Machine-learning estimates, not calculations

| Crystal | Theory | Remark | Work of separation [J/m²] |
|---|---|---|---|
| Pm-3m HfIr3(111) on R-3 ZnSnF6(01-12) | ML-predicted r2SCAN+rVV10 | this method failed a lab check: work of separation | 0.95 |